# A fitted model's guesses (not calculations)

ScPSe4 bilayer
functional: ML-r2SCAN+rVV10
remark: this method failed a lab check
work of separation: 0.249 J/m²